Output of a DFT surrogate for possibly hypothetical materials (not first-principles results)

Crystal & Space group & Case & Method & Surface energy γ [J/m2] \\
\hline
monoclinic Ag2HgSe2 & C2/m & (11-2)-oriented surface & ML-r2SCAN+rVV10 & 0.36 \\
rhombohedral HfNbN3 & R-3 & (10-14)-oriented surface & ML-r²SCAN & 1.49 \\